Estimates only: a machine-learned model predicted what each named method would give, and no value below is a calculation or measurement. Some random noise has been added.

ML-estimated HSE06 | α-quartz SiO2 containing Se occupying one O site and interstitial Zr as nearest neighbours | association energy (energy released on pairing, with all species neutral) | 0.6 eV
For the neutral-pair binding energy for a pair of adjacent defects in monolayer MoSe2 comprising a single vanadium atom replacing Mo and the Hf-on-Mo substitution, the ML-estimated HSE06 value is 0.8 eV.
The ML-estimated HSE06 pair binding energy for the 1NN complex of Cr at an interstitial site with a single Zr interstitial in SnO2 (remark: all defects neutral) is about -0.14 eV.
ML-estimated HSE06 pair binding energy (energy of the isolated neutral defects minus that of the neutral pair) for F at a site normally held by O paired with one N atom in place of a host O atom at nearest-neighbour distance in rutile TiO2: 2.14 eV.
In the ML-estimated HSE06 description of a single F atom replacing Te adjacent to Sb at a site normally held by Te in zinc-blende ZnTe, the defect binding energy (pair and separate parts all uncharged, positive means bound) is 1.7 eV.
ML-estimated HSE06 pair binding energy (neutral charge states, negative if unbound) for Br occupying one P site as a nearest neighbour of an extra Co atom between lattice sites in zinc-blende GaP: 0.6 eV.
For the Ru_i defect and Te on the As sublattice in adjacent positions in the zinc-blende GaAs lattice, we find the ML-estimated HSE06 neutral complex binding energy to be 0.1 eV.
ML-estimated HSE06 predicts the neutral complex binding energy for the nearest-neighbour pair of Fe on the Al sublattice and Pt at a site normally held by Al in wurtzite AlN to be 1.4 eV.
For Ga at a site normally held by Al immediately neighbouring Cr at an interstitial site in zinc-blende AlAs, we find the ML-estimated HSE06 association energy (energy released on pairing, with all species neutral) to be 0.54 eV.
The ML-estimated HSE06 value of the pair binding energy (neutral charge states, negative if unbound) for interstitial Mo with the Ta_i defect as its nearest neighbour in bixbyite In2O3 is 1.0 eV.
In the ML-estimated HSE06 description of the first-neighbour pair formed by one B atom adsorbed on the sheet and an added Ta atom on top of the layer in monolayer MoSe2, the pair binding strength (energy by which the neutral pair lies below its separate neutral constituents) is 2.2 eV.
What does ML-estimated HSE06 give for the pair binding energy (neutral charge states, negative if unbound) of InGaZnO4 (P2/m) containing one Li atom in an interstitial position and the O interstitial as nearest neighbours? 1.2 eV.
Density functional theory with ML-estimated HSE06 puts the binding energy (drop in energy from two distant neutral defects to one neutral pair) for the Ag_i defect adjacent to the Nb_Si substitutional defect in hafnon, HfSiO4 at about 0.10 eV.
